# Output of a DFT surrogate for real and hypothetical materials (not first-principles results)

We ran ML-HSE06 with spin–orbit coupling on In0.1875Ga0.8125As/InAs0.125P0.875 on InAs0.25P0.75(001) (remark: this method failed a lab check) and found that its electron barrier from the first layer into the second is 0.2 eV. When the junction between Ga0.4375In0.5625As and InP grown on In0.9375Ga0.0625P(001) is calculated with ML-HSE06 with spin–orbit coupling (remark: this method failed a lab check), the electron barrier from the first layer into the second is 0.3 eV. When the junction between In0.9375Ga0.0625As0.75P0.25 and GaSb0.5As0.5 grown on InP(110) is calculated with ML-HSE06 with spin–orbit coupling (remark: this method failed a lab check), the electron barrier from the first layer into the second is 0.4 eV. We ran ML-HSE06 with spin–orbit coupling on the junction between Ga0.3125Al0.6875As and Cd0.4375Zn0.5625S grown on In0.175Ga0.825As(001) (remark: this method failed a lab check) and found that its electron barrier from the first layer into the second is -0.6 eV. When Zn0.3125Cd0.6875Se/In0.5625Ga0.4375As0.75Sb0.25 on InP(001) is calculated with ML-HSE06 with spin–orbit coupling (remark: this method failed a lab check), the electron barrier from the first layer into the second is -0.1 eV. We ran ML-HSE06 with spin–orbit coupling on the junction between In0.375Al0.625As0.5Sb0.5 and Ga0.1875In0.8125As grown on GaSb(001) (remark: this method failed a lab check) and found that its electron barrier from the first layer into the second is -1.0 eV. We ran ML-HSE06 with spin–orbit coupling on the junction between Ge0.28125Si0.71875 and Hg0.5Mg0.5S0.875Te0.125 grown on Ge(001) (remark: this method failed a lab check) and found that its electron barrier from the first layer into the second is -0.1 eV. When the junction between Al0.125Ga0.875As0.5Sb0.5 and In0.3125Al0.6875As0.9375P0.0625 grown on InP(001) is calculated with ML-HSE06 with spin–orbit coupling (remark: this method failed a lab check), the electron barrier from the first layer into the second is 0.2 eV. When the junction between Ga0.6875In0.3125Sb and In0.3125Al0.6875As0.6875Sb0.3125 grown on GaSb(001) is calculated with ML-HSE06 with spin–orbit coupling (remark: this method failed a lab check), the electron barrier from the first layer into the second is 0.1 eV. When In0.5625Ga0.4375As/In0.4375Ga0.5625P on GaAs(001) is calculated with ML-HSE06 with spin–orbit coupling (remark: this method failed a lab check), the electron barrier from the first layer into the second is 0.6 eV. When the junction between AlAs0.4375P0.0625Sb0.5 and Ga0.125In0.875P grown on InP(001) is calculated with ML-HSE06 with spin–orbit coupling (remark: this method failed a lab check), the electron barrier from the first layer into the second is -0.6 eV. We ran ML-HSE06 with spin–orbit coupling on the junction between Al0.5625Ga0.4375As0.1875Sb0.8125 and Mg0.4375Cd0.5625S grown on InP(001) (remark: this method failed a lab check) and found that its electron barrier from the first layer into the second is -0.6 eV. When Si0.71875Ge0.28125/ZnS0.5625Se0.1875Te0.25 on GaAs(001) is calculated with ML-HSE06 with spin–orbit coupling (remark: this method failed a lab check), the electron barrier from the first layer into the second is 0.5 eV. When the junction between InP0.9375As0.0625 and In0.25Al0.5625Ga0.1875As0.625Sb0.375 grown on InP(001) is calculated with ML-HSE06 with spin–orbit coupling (remark: this method failed a lab check), the electron barrier from the first layer into the second is 0.6 eV. We ran ML-HSE06 with spin–orbit coupling on the junction between AlAs and Al0.0625Ga0.9375As0.75P0.25 grown on GaAs(110) (remark: this method failed a lab check) and found that its electron barrier from the first layer into the second is 0.0 eV. We ran ML-HSE06 with spin–orbit coupling on the junction between Ga0.6875In0.3125As and Ga0.125Al0.875As grown on GaAs(110) (remark: this method failed a lab check) and found that its electron barrier from the first layer into the second is 0.4 eV.